ML-r²SCAN+U gives KLiCoNi2O6 (space group Cmcm) a formation energy of -1.3 eV/atom.